## Co₂SO₃ in #15
ML-r²SCAN+U results
maximum phonon frequency: 865 cm^-1

## HfLi₂BrCl₅ in #107
ML-r²SCAN+rVV10 results
maximum phonon frequency: 404 cm^-1

## PbH₅C₂NbO₃ in #9
ML-r²SCAN+rVV10 results
maximum phonon frequency: 3259 cm^-1

## Ti5Ge4 in P41212
ML-r2SCAN results
maximum phonon frequency: 347 cm^-1

## GaAuSb in #5
ML-r2SCAN results
maximum phonon frequency: 206 cm^-1

## ZnIrMnFe in #216
ML-r2SCAN results
maximum phonon frequency: 275 cm^-1

## MgBi2Te4 in C2/m
ML-r²SCAN+rVV10 results
maximum phonon frequency: 229 cm^-1

## ZnSnB₂O₅ in #5
ML-r2SCAN results
maximum phonon frequency: 1432 cm^-1

## Sr₃SbBO₃ in #194
ML-r2SCAN results
maximum phonon frequency: 1301 cm^-1

## Tl3SiSb3Se3S5 in Cc
ML-r²SCAN+rVV10 results
maximum phonon frequency: 547 cm^-1

## Zr₈Fe₅ in #217
ML-r2SCAN results
maximum phonon frequency: 253 cm^-1

## ZnAu₂Nb in #123
ML-r2SCAN results
maximum phonon frequency: 206 cm^-1

## GaHgSr₂Te₅ in #36
ML-r²SCAN+rVV10 results
maximum phonon frequency: 221 cm^-1

## GaMgOP in #29
ML-r2SCAN results
maximum phonon frequency: 606 cm^-1

## Ba₆Cd₄Te₉Pb₂S₃ in #164
ML-r²SCAN+rVV10 results
maximum phonon frequency: 261 cm^-1

## AsOH in #4
ML-r²SCAN+rVV10 results
maximum phonon frequency: 2964 cm^-1

## GaAlSe₂O₈F₂ in #2
ML-r²SCAN+U results
maximum phonon frequency: 1040 cm^-1

## LaNdBrClO2 in P21/c
ML-r²SCAN+rVV10 results
maximum phonon frequency: 548 cm^-1

## Ca2AlTiSi2S9F in P1
ML-r2SCAN results
maximum phonon frequency: 649 cm^-1

## Cr₂Cu₃O₉ in #62
ML-r2SCAN results
maximum phonon frequency: 1015 cm^-1

## SrMgAsH in Ima2
ML-r2SCAN results
maximum phonon frequency: 1016 cm^-1

## Au₃Hf in #59
ML-r2SCAN results
maximum phonon frequency: 157 cm^-1

## NiMnGe in #156
ML-r2SCAN results
maximum phonon frequency: 278 cm^-1

## TiKOF₃ in #40
ML-r2SCAN results
maximum phonon frequency: 915 cm^-1

## Fe4OF6 in C2/c
ML-r²SCAN+U results
maximum phonon frequency: 571 cm^-1

## Ti₃GeO₈ in #215
ML-r2SCAN results
maximum phonon frequency: 850 cm^-1

## Nb₆Sr₃Si₄O₂₆ in #189
ML-r2SCAN results
maximum phonon frequency: 1147 cm^-1

## La5Pd18Au2N9 in P321
ML-r2SCAN results
maximum phonon frequency: 690 cm^-1

## Cu2MnAlSe4 in I-4
ML-r²SCAN+rVV10 results
maximum phonon frequency: 350 cm^-1

## WZrHfCa₂O₈ in #2
ML-r²SCAN+U results
maximum phonon frequency: 772 cm^-1

## Sr₂SbO₄Cl in #57
ML-r2SCAN results
maximum phonon frequency: 791 cm^-1

## Cu₂Ru in #139
ML-r2SCAN results
maximum phonon frequency: 271 cm^-1